| crystal | space group | case | theory | remark | result |
|---|---|---|---|---|---|
| C16H40Cl6Mg4O5 | No. 82 | - | ML-r2SCAN+rVV10 | - | electron effective mass for density of states calculations 0.79 m₀ |
| Hg2Ni4Hf2Lu6As | No. 63 | - | ML-r2SCAN meta-GGA | - | Im ε_inter at ħω = 0.75 eV 42.8 |
| Sn2ZnRh4Cr | No. 123 | - | ML-r2SCAN meta-GGA | - | elastic tensor component C66 54.3 GPa |
| Na2P5 | No. 62 | - | ML-r2SCAN meta-GGA | - | elastic tensor component C12 15 GPa |
| CuLu3O5 | No. 157 | - | ML-r2SCAN shifted to the HSE06 gap | - | photovoltaic efficiency limit of a 0.5 μm film from direct optical transitions 0.1 % |
| FeNb3V6O24 | No. 146 | - | ML-r2SCAN+U shifted to the HSE06 gap | - | ordinary-ray index of refraction at a wavelength of 589 nm 2.18 |
| AcCl3 | P63/m | Dy on Ac's site | ML-r2SCAN+rVV10 with HSE06 band edges | further charges may be stable; 4f levels left out | donor ionization energy (+1/0) 5.54 eV |
| Ti2CaBaO6 | No. 25 | - | ML-r2SCAN meta-GGA | - | electron effective mass for density of states calculations 1.70 m₀ |